Estimated by a model fitted to DFT

Compound & Theory & Remark & Result \\
\hline
face-centered cubic Pd(111) on top of trigonal SiO$_2$(10$\bar{1}$0) & ML-r²SCAN+rVV10 & this method failed a lab check: work of separation & work per unit area to separate the interface into two free surfaces 2.3 J/m^2 \\
hexagonal NbSe$_2$(0001) on top of tetragonal CaMoO$_4$(101) & ML-r²SCAN+rVV10 & this method failed a lab check: work of separation & work per unit area to separate the interface into two free surfaces 0.39 J/m^2 \\
tetragonal TaTe$_4$(100) on top of tetragonal Na$_2$HgO$_2$(110) & ML-r²SCAN+rVV10 & this method failed a lab check: work of separation & work per unit area to separate the interface into two free surfaces 0.33 J/m^2 \\
tetragonal NbPd$_3$(001) on top of tetragonal Ba$_2$CaWO$_6$(110) & ML-r²SCAN+rVV10 & this method failed a lab check: work of separation & work per unit area to separate the interface into two free surfaces 1.91 J/m^2 \\
P42/mnm ZnF2(100) on Pm-3m KZnF3(100) & ML-r²SCAN+rVV10 & - & work per unit area to separate the interface into two free surfaces 0.58 J/m^2 \\
film of Ir(001) on HfN(110) (rock salt structure) & ML-r²SCAN+rVV10 & this method has passed no lab check, and failed one on pairs that react & reversible work per unit area to separate the interface into two free surfaces 5.27 J/m^2 \\
half-Heusler ThNiSn(110) on top of cubic ZrOS(110) & ML-r²SCAN+rVV10 & - & work per unit area to separate the interface into two free surfaces 1.44 J/m^2 \\
hexagonal VP(10$\bar{1}$0) on top of CaCu5-type ThIr$_5$(0001) & ML-r²SCAN+rVV10 & - & work per unit area to separate the interface into two free surfaces 4.28 J/m^2 \\